All results below come from a machine-learned surrogate that estimates what the named method would give; none is a calculation or measurement. Some random noise has been added.

Modelling vanadium at an interstitial site placed at the PtPb<sub>4</sub>-on-germanium(111) interface (remark: an idealized interface) with ML-r2SCAN, one finds that the interface segregation energy is about -2.2 eV.
Checked the ML-r2SCAN interface segregation energy (referenced to the dopant inside the semiconductor, negative if the best interface site attracts it) for one fluorine atom in an interstitial position where C<sub>49</sub>-TiSi<sub>2</sub> meets SiGe(001) (remark: an idealized interface) and got about -1.6 eV.
Evaluating the dopant segregation energy (positive if the dopant prefers the semiconductor interior to every interface site) for an extra hafnium atom between lattice sites at the interface of Si<sub>3</sub>Ge(001) with an overlayer of a-Y<sub>2</sub>Zr<sub>2</sub>O<sub>7</sub> (remark: an idealized interface; a learned potential made the glass) with ML-r2SCAN gives -3.1 eV.
With ML-r2SCAN, the segregation energy (dopant energy at the best interface site minus that inside the semiconductor) for substitutional germanium in the interfacial region of a-Zr<sub>0.6</sub>Tm<sub>0.4</sub>O<sub>1.54</sub>N<sub>0.17</sub>/silicon(001) (remark: an idealized interface; a learned potential made the glass) is -0.17 eV.
With the ML-r2SCAN functional, the dopant segregation energy (positive if the dopant prefers the semiconductor interior to every interface site) for Zr<sub>5</sub>Ge<sub>3</sub> on germanium(111) with tin substituting for Ge at the interface (remark: an idealized interface) works out to about 0.1 eV.
Note on an interstitial fluorine atom at an interface site in the calcium/SiGe(001) stack (remark: an idealized interface): interfacial dopant segregation energy with ML-r2SCAN is -4.2 eV.
When a single germanium atom replacing Si in the interfacial region of aluminum (fcc)/silicon(111) (remark: an idealized interface) is treated with ML-r2SCAN, the interfacial segregation energy is -0.41 eV.
Applied to one manganese atom in an interstitial position where Er<sub>5</sub>Si<sub>3</sub> meets SiGe(001) (remark: an idealized interface), ML-r2SCAN gives the segregation energy (negative when the best interface site is more stable than a site inside the semiconductor) as -2.0 eV.
According to ML-r2SCAN, the interface segregation energy for a single tellurium atom replacing Si at the interface that SiGe(001) forms with chromium (bcc) (remark: an idealized interface) equals -1.5 eV.
ML-r2SCAN predicts the bulk-to-interface transfer energy (dopant energy at the best interface site minus that in the semiconductor) for an interface between a-Sc<sub>0.9</sub>Hf<sub>0.1</sub>O<sub>1.55</sub> and silicon(001) containing nitrogen at an interstitial site (remark: an idealized interface; a learned potential made the glass) to be -1.6 eV.
Modelling zirconium at an interstitial site placed at the rhodium silicide-on-germanium(001) interface (remark: an idealized interface) with ML-r2SCAN, one finds that the segregation energy (best interface site versus semiconductor bulk, negative values favour pile-up) is -3.1 eV.
For reference, the ML-r2SCAN dopant segregation energy (positive if the dopant prefers the semiconductor interior to every interface site) for iridium on silicon(001) with substitutional aluminum at the interface (remark: an idealized interface) is -2.5 eV.
The segregation energy (negative when the best interface site is more stable than a site inside the semiconductor) obtained with ML-r2SCAN for an extra iron atom between lattice sites at the interface of Lu<sub>5</sub>Si<sub>3</sub> on silicon(001) (remark: an idealized interface) is about -2.4 eV.
ML-r2SCAN segregation energy (negative when the best interface site is more stable than a site inside the semiconductor) for an interstitial niobium atom at the plane of contact between NiGa and SiGe(110) (remark: an idealized interface): about -1.6 eV.
Within the ML-r2SCAN approximation, the minimum segregation energy (interface minus semiconductor interior, at the most favourable site) for an interstitial sodium atom sitting between the V<sub>3</sub>Sn film and the silicon(110) surface (remark: an idealized interface) takes the value -1.3 eV.
Modelling substitutional bismuth on the Si site in the interfacial region of Au<sub>5</sub>Sn/SiGe(110) (remark: an idealized interface) with ML-r2SCAN, one finds that the segregation energy is -1.9 eV.
The value we adopt for the ML-r2SCAN segregation energy (final minus initial energy as the dopant leaves the semiconductor interior for the best interface site) of the O_i defect at the buried interface of VRh<sub>3</sub>-covered SiGe(001) (remark: an idealized interface) is -0.79 eV.
